Machine-learning estimates, not calculations

Q: What does ML-estimated HSE give for the complex formed by a Ga dopant on an Al site and the N interstitial in sapphire (Al₂O₃)?
A: The binding energy (positive if they attract) (Ga_Al(0) + N_i(-1) → Ga_Al–N_i(-1)) is 0.12 eV.